Calculated results with some random noise added

diamond cubic Si, substitutional In on the Si site immediately neighbouring the Si_i defect
functional: approximate HSE06
energy of the +1/0 transition above the valence band top: 0.98 eV

monoclinic HfO2, vacancy of O next to a vacancy of O
functional: approximate HSE06
E(-1/-2) − E_VBM: 4.86 eV

cuprite Cu2O, first-neighbour pair formed by N substituting for O and one Na atom in place of a host Cu atom
functional: approximate HSE06
0/-1 level relative to the VBM: 1.15 eV

α-quartz SiO2, nearest-neighbor pair of substitutional Mg on the Si sublattice and a Ga_Si substitution
functional: approximate HSE06
E(-1/-2) − E_VBM: 4.27 eV

rock-salt MgO, Ga on Mg's site next to Sc on Mg's site
functional: approximate HSE06
0/-1 ionization level above the VBM: 6.48 eV

wurtzite GaN, substitutional Ge on the Ga sublattice next to Sn replacing a Ga atom
functional: approximate HSE06
remark: at or just beyond a band edge in HSE06
transition level above valence band (+2/0): 3.44 eV

4H-SiC (P63mc), Ge on the Si sublattice in the first coordination shell of one B atom in place of a host Si atom
functional: approximate HSE06
remark: at or just beyond a band edge in HSE06
transition level for +1/0 relative to the VBM: -0.24 eV

HfZrO4 (Pc), N_O-Y_Hf complex, an ordered alloy
functional: approximate HSE06
transition level above valence band (+3/+2): 1.48 eV

hexagonal La2O3, interstitial H
functional: approximate HSE06
+1/-1 level relative to the VBM: 3.67 eV

α-Al2O3, C on Al's site next to interstitial O
functional: approximate HSE06
(+1/-1) level measured from the valence band maximum: 2.76 eV

monoclinic ZrO2, single Ti atom replacing Zr immediately neighbouring a single Si atom replacing Zr
functional: approximate HSE06
remark: the host may rearrange around Si_Zr–Ti_Zr(+2)
thermodynamic +2/+1 level above the valence band: 0.11 eV

wurtzite AlN, nearest-neighbor pair of a Sc_Al substitution and Sc substituting for Al
functional: approximate HSE06
(0/-1) level measured from the valence band maximum: 5.29 eV